Machine-learning estimates, not calculations

Within surrogate HSE06, the Si_Y-Cl_i pair in bixbyite Y2O3 is found to have a complex binding energy with E_F at mid-gap of 1.11 eV.

Within ML-estimated r2SCAN, the +2 state of C interstitial in SnO (P4/nmm) (tetragonal) is found to have a rate-limiting migration barrier of 1.05 eV.

Within ML-HSE06, a nearest-neighbor pair of magnesium at a hafnium site and iodine substituting for oxygen in monoclinic HfO2 (P21/c) is found to have a binding energy of the complex formed via I_O(+1) + Mg_Hf(0) → I_O–Mg_Hf(+1) of 2.99 eV.

Phosphorus in place of one aluminum atom beside indium substituting for aluminum in theta-Al2O3 was studied in estimated HSE06, where its neutral-state association energy equals 0.24 eV.

The nearest-neighbour pair of a single Na atom replacing Hf and a single O interstitial in Hf0.5Zr0.5O2 in hafnia's polar orthorhombic form, with Hf and Zr in alternate (001) planes was studied in surrogate HSE06, where its energy released by the reaction Na_Hf(-1) + O_i(+2) → Na_Hf–O_i(+1) equals 1.95 eV.

Within ML-predicted HSE06, a single Ga atom replacing Si and an extra Cr atom between lattice sites side by side in 4H-SiC is found to have a complex binding energy for total charge +1 of 1.41 eV.

A complex of a vacant N site and Mo substituting for B at nearest-neighbour separation in h-BN (P63/mmc) was studied in ML-estimated HSE06 (remark: shallow levels aren't counted), where its transition level above valence band (0/-1) equals 4.16 eV.

Within estimated HSE06, the nearest-neighbour configuration of one B atom in place of a host Si atom and one N atom in an interstitial position in diamond cubic Si is found to have an equilibrium binding energy at the valence band's top of 1.24 eV.

Within ML-predicted HSE06, Se on S's site next to Y on W's site in 2H-WS2 (remark: shallow levels aren't counted) is found to have a transition level for 0/-1 relative to the VBM of 0.25 eV.

The nearest-neighbour configuration of Zr at a site normally held by Ga and an interstitial H atom in wurtzite GaN was studied in ML-HSE06 (remark: shallow levels aren't counted), where its (+2/0) level measured from the valence band maximum equals 2.1 eV.

Within estimated HSE06, the Cd_Sn-Ti_Sn pair in rutile SnO2 (P42/mnm) is found to have a binding energy (positive if they attract) (Cd_Sn(+1) + Ti_Sn(+1) → Cd_Sn–Ti_Sn(+2)) of 0.39 eV.

A single Zr atom replacing Si immediately neighbouring the Y-on-Si substitution in α-quartz SiO2 was studied in ML-estimated HSE06, where its binding energy (positive if they attract) (between neutral defects) equals 0.42 eV.

Within ML-estimated HSE06, Sc on Mg's site next to Zn on Mg's site in rock-salt MgO is found to have a binding energy (positive if they attract) (Sc_Mg(0) + Zn_Mg(-1) → Sc_Mg–Zn_Mg(-1)) of 0.54 eV.

A complex of Ca on the Ga site and Zn substituting for Ga in zinc-blende GaAs (F-43m) was studied in ML-estimated HSE06, where its binding energy when E_F lies at mid-gap equals -0.29 eV.

Within surrogate HSE06, the interstitial Ta atom, q = +2 in β-Ga2O3 is found to have a migration barrier of 1.43 eV.

F atom at an interstitial site carrying total charge +1 in wurtzite ZnO was studied in ML-estimated r2SCAN, where its migration enthalpy equals 1.36 eV.

The Al vacancy paired with a C atom at an interstitial site in wurtzite AlN was studied in surrogate HSE06 (remark: shallow levels aren't counted), where its transition level above valence band (-2/-3) equals 4.52 eV.

A nearest-neighbor pair of a Sb atom occupying a Ge site and substitutional La on the Ge sublattice in rutile GeO2 (P42/mnm) was studied in ML-HSE06, where its binding energy (attraction positive) for La_Ge(-1) + Sb_Ge(+1) → La_Ge–Sb_Ge(0) equals 0.41 eV.

Within ML-HSE06, the N_C-N_i pair in diamond (remark: shallow levels aren't counted) is found to have a E(+1/0) − E_VBM of 0.99 eV.

The -2 state of substitutional Zr on the Cd sublattice diffusing with a Cd vacancy in CdTe (F-43m) (zinc-blende) was studied in estimated HSE06, where its long-range migration barrier equals 1.47 eV.

An yttrium atom occupying a calcium site next to a vacant calcium site in CaF2 (Fm-3m) was studied in surrogate HSE06 (remark: shallow levels aren't counted), where its thermodynamic charge transition level (0/-1) from the valence band equals 1.51 eV.

Interstitial H adjacent to Cd at a site normally held by Be in bromellite (BeO) was studied in surrogate HSE06, where its binding energy (positive if they attract) (Cd_Be(0) + H_i(-1) → Cd_Be–H_i(-1)) equals 0.81 eV.

P substituting for In paired with substitutional Sb on the In sublattice in zinc-blende InP was studied in ML-estimated HSE06 (remark: shallow levels aren't counted), where its position of the +2/+1 level above the VBM equals 0.94 eV.

Ca on Ga's site next to O on P's site in zinc-blende GaP was studied in surrogate HSE06 (remark: shallow levels aren't counted), where its position of the -1/-2 level above the VBM equals 1.89 eV.

The Co_i-H_i pair in diamond-cubic Ge (Fd-3m) was studied in ML-predicted HSE06, where its stabilization energy of the pair in Co_i(+1) + H_i(-1) → Co_i–H_i(0) equals 0.98 eV.

C occupying one S site as a nearest neighbour of the P-on-S substitution in zinc-blende ZnS was studied in surrogate HSE06, where its energy gain upon C_S(-1) + P_S(-1) → C_S–P_S(-2) equals -0.04 eV.

Within ML-predicted HSE06, a nearest-neighbor pair of a cobalt atom at an interstitial site and substitutional fluorine on the oxygen sublattice in Si2N2O (Cmc21) is found to have an energy gain upon F_O(-1) + Co_i(+1) → F_O–Co_i(0) of 1.75 eV.

Within estimated HSE06, one La atom in place of a host Ti atom with Ge at a site normally held by Ti as its nearest neighbour in rutile TiO2 is found to have a binding energy of the complex formed via Ge_Ti(0) + La_Ti(+1) → Ge_Ti–La_Ti(+1) of 0.23 eV.

A single Al atom replacing Mo adjacent to one Ti atom in place of a host Mo atom in 2H-MoS2 (P63/mmc) was studied in estimated HSE06, where its binding energy when E_F lies at the conduction band's bottom equals -1.66 eV.

Within surrogate r2SCAN, the Be interstitial, q = 0 in ZnTe (zinc-blende) is found to have an activation energy for migration of 0.67 eV.

A Na_La substitution paired with Si replacing an Al atom in rhombohedral LaAlO3 (R-3c) was studied in estimated HSE06 (remark: shallow levels aren't counted), where its ε(+1/0) − E_V equals 0.29 eV.